| formula | symmetry | case | method | remark | result |
|---|---|---|---|---|---|
| CaMnZnP2 (01-12) surface | P3m1 | from the bulk band edges | ML-r²SCAN | - | valence band maximum below the vacuum level 4.04 eV |
| Ba2Ag4Zn3Ga | P-4m2 | - | ML-r²SCAN | - | incompressibility 51.8 GPa |
| CaWON2 | P1 | - | ML-r²SCAN | - | ε∞ 9.1 |
| ordered Zr0.625Ti0.375N (01-15) surface | R-3m | - | ML-r²SCAN | - | vacuum work function 2.46 eV |
| Lu2O3 (111) surface | Pbcn | - | ML-r²SCAN | - | valence band maximum below the vacuum level 5.61 eV |
| Ga0.8Ta0.2O1.7 on top of SiGe | - | - | ML-r2SCAN with hybrid band edges | a learned potential made the glass; this method failed a lab check | conduction band offset (Ga0.8Ta0.2O1.7 relative to SiGe) 0.40 eV |
| Ag2(SeO4)F | P42/mmc | - | ML-r2SCAN+rVV10 | - | incompressibility 76 GPa |
| I4/mmm Sr4P2O(001) on Pa-3 RuSe2(100) | - | - | ML-r2SCAN+rVV10 with HSE06 band edges | - | valence band step from RuSe2 to Sr4P2O 0.55 eV |